Machine-learning estimates for materials that may not exist (not simulated directly).

ML-r2SCAN+rVV10 with HSE06 band edges run on Pd(111) on top of GeO₂(110) (rutile structure) finished: electron injection barrier = 0.92 eV
ML-r2SCAN+U and HSE06 run on radium gallium oxide (Ra₈Ga₈O₁₉) (space group C2/m) finished: ε_s = 15.9
ML-DFT (r2SCAN) run on ZrGe₇O₁₆ (space group Immm), (010) slab finished: VBM depth below vacuum = 8.09 eV
ML-DFT (r2SCAN) run on Mg₈Pd₂Al intermetallic (space group C2/m) finished: bulk modulus = 55 GPa
ML-DFT (r2SCAN) run on tantalum iron boride (Ta₂FeB₂) (space group Immm), (101) slab finished: electron work function = 4.18 eV
ML-HSE06+SOC run on CdTe/HgMgSe (Hg fraction 0.3125) interface on a (110) Al₀.₅₆₂₅Ga₀.₄₃₇₅Sb substrate (remark: this method failed a lab check) finished: CBM of the second layer relative to the first layer = -0.64 eV
ML-DFT (r2SCAN) run on La₃Ag gate electrode on a-HfO₂, with 4.5 interfacial O atoms per nm² (remark: a learned potential made the glass) finished: work of adhesion W_ad for rigid separation = 3.58 J m⁻²
ML-hybrid DFT (HSE06) run on barium titanium sulfide (Ba₃TiS₅) (space group I4/mcm) finished: estimated energy band gap = 2.19 eV
an ML model of a learned potential run on non-crystalline Sc₂O₃/Ta₂O₅-doped SiO₂ (17.6 mol% Sc₂O₃ and 3.6 mol% Ta₂O₅) finished: density ρ = 2.89 g/cm3
ML-DFT (r2SCAN) run on MgPd₃Pb intermetallic (space group Cmcm) finished: ΔH_f = -0.45 eV per atom
ML-DFT (r2SCAN) run on Y3NbOs12 (space group P4/mmm) finished: estimated energy band gap = 0.00 eV
ML-hybrid DFT (HSE06) run on Na(SbF₆)F (space group Pnma), (011) slab, from the bulk band edges finished: VBM depth below vacuum = 11.45 eV
ML-DFT (r2SCAN) run on largely disordered MoTc gate electrode on a-HfO₂ (remark: a learned potential made the glass) finished: work of adhesion W_ad for rigid separation = 2.79 J m⁻²
ML-DFT (r2SCAN) run on CoIr₈Ga₂ intermetallic (space group C2/m) finished: ħω_p = 2.87 eV
ML-r2SCAN+rVV10 with HSE06 band edges run on cubic Xe(110)/orthorhombic Sn₂S₃(001) junction finished: VBM of the film relative to the substrate = -2.61 eV
ML-hybrid DFT (HSE06) run on K₂NbO₂F₃ (space group Pnma), (101) slab, from the bulk band edges finished: VBM depth below vacuum = 6.56 eV
ML-DFT (r2SCAN) run on Cs₂PdSi₅Se₁₂ (space group I4/mcm), (110) slab finished: γ_surf = 0.07 J m⁻²
ML-DFT (r2SCAN) run on strontium cerium selenide (Sr₆CeSe₈) (space group Fm3̄m) finished: r2SCAN high-frequency relative permittivity = 4.96
ML-DFT-PBEsol run on CoSnTe2W (space group P4mm) finished: estimated energy band gap = 0.00 eV
ML-r2SCAN+rVV10 run on Ag₂IF(H₂O) (2L) (remark: this method failed a lab check) finished: W_sep = 0.568 J m⁻²
ML-r2SCAN+rVV10 with HSE06 band edges run on Nb(110) on top of HfGeO₄(001) (scheelite structure) finished: electron injection barrier = 1.83 eV
ML-DFT (r2SCAN) run on Mg2IrH5 (space group I4mm) finished: shear modulus μ = 39.0 GPa
ML-r2SCAN+rVV10 run on Be₂BrCl₃ (space group Cm) (remark: without LO-TO splitting) finished: top zone-centre optical mode = 682 cm^-1
ML-r2SCAN+rVV10 with HSE06 band edges run on Ta(110) on Mg-ended KMgF3(001) (cubic perovskite structure) finished: electron injection barrier = 3.54 eV
ML-DFT (r2SCAN) run on Rh2Ge on ZnTe(110) finished: energy per unit interface area = 1.00 J m⁻²
an ML model of the study of a defect (r2SCAN, against HSE06's band edges, with one trapped carrier's self-interaction removed) run on scandium aluminum nitride (ScAl₃N₄) (space group Cm), Na interstitial (remark: further charges may be stable) finished: energy of formation of the defect with the Fermi energy at the gap centre, in the growth limit that favours it = 2.49 eV
ML-HSE06+SOC run on AlAsP (P fraction 0.1875)/In₀.₅Al₀.₁₂₅Ga₀.₃₇₅P interface on a (001) GaAs substrate (remark: this method failed a lab check) finished: VBM of the first layer relative to the second layer = -0.08 eV
ML-r2SCAN+rVV10 with HSE06 band edges run on δ-Ni₂Si(100)/cubic CuI(111)A Schottky contact, lattice match 2 (remark: this method failed a lab check) finished: electron injection barrier = 1.75 eV
an ML model of a dielectric-dependent hybrid+SOC run on Sr₀.₅Ca₀.₅TiO₃/NaNbO₃ interface on a (001) SrTiO₃ substrate (remark: this method failed a lab check) finished: VBM of the first layer relative to the second layer = 0.29 eV
ML-r2SCAN+rVV10 run on C₉H₄N₃OBeTl (space group P2₁/c) finished: m_h* = 4.2 m_e
an ML model of the study of adsorption in HSE06+D4 (starting from r2SCAN's structures) run on Zr2SnN4 (space group Fd-3m), (211) surface finished: H adsorption energy (HSE06+D4) = -1.56 eV
ML-DFT (r2SCAN) run on CsLiW₂O₄F₆ (space group P1̄), (11̄2) slab, from the bulk band edges finished: VBM depth below vacuum = 8.50 eV